amorphous Al93Ni7 oxide by ML-r2SCAN meta-GGA (remark: a learned potential made the glass) -> static dielectric constant 8.8
ScVO$_{4}$(101)/MgH$_{2}$(100) heterojunction, lattice match 2 by ML-r²SCAN+rVV10 with HSE06 band edges -> valence offset (film less substrate) -1.48 eV
amorphous In12Te63Se25 by ML-r²SCAN+rVV10 (remark: a learned potential made the glass) -> density 5.58 g/cm³
CaS(100)/KMgF$_{3}$(100) interface by ML-r²SCAN+rVV10 (remark: this method failed a lab check) -> work of separation 0.90 J/m²
Zn$_{0.3125}$Cd$_{0.6875}$Se/In$_{0.9375}$Ga$_{0.0625}$As on GaSb(001) by ML-HSE06 + SOC (remark: this method failed a lab check) -> hole barrier from the first layer into the second -0.73 eV
Ca8GaLa2 [Cm] by ML-r2SCAN meta-GGA -> formation energy -0.05 eV per atom
Mg$_{7}$MnSe$_{9}$ [Pmm2] by ML-HSE06 hybrid DFT -> estimated band gap 0.22 eV
Sc3P2Ge4 [Pnma] by ML-r2SCAN meta-GGA -> formation energy -0.80 eV per atom
Li$_{3}$Zn(CO$_{3}$)(PO$_{4}$) [P2$_{1}$] by ML-r2SCAN meta-GGA -> mean electron effective mass 0.66 electron masses
K$_{2}$Zn$_{2}$Mo$_{3}$O$_{12}$ [P2$_{1}$/c], T = 300 K by ML-r2SCAN meta-GGA -> isotopically pure lattice thermal conductivity 0.64 W/(m K)
TaV$_{2}$As$_{3}$O$_{15}$ [Pnma], Ta_As–As_Ta double antisite, charge: 0 by ML-r2SCAN meta-GGA -> energy to exchange two nearby atoms 1.18 eV
Hf$_{16}$ZrVGe$_{10}$Sb$_{3}$ [I-4], hafnium vacancy migration, path: the easiest by ML-r²SCAN on a learned potential's paths -> migration barrier 2.19 eV
Y$_{3}$ZrN$_{4}$ [C2/m] by ML-r2SCAN meta-GGA -> estimated band gap 0.00 eV
Sc5GeTe4 [I4/m], (001) surface by an ML model of the study of adsorption in HSE06+D4 (starting from r²SCAN's structures) -> adsorption energy of S by HSE06+D4 -1.67 eV
Ir(001) on CoSi(110) (FeSi structure) by ML-r²SCAN+rVV10 (remark: this method failed a lab check) -> work of separation 4.72 J/m²
Pt$_{3}$GeSe$_{5}$ [P2$_{1}$/m], (100) facet by ML-r²SCAN+rVV10 -> surface energy 0.47 J/m²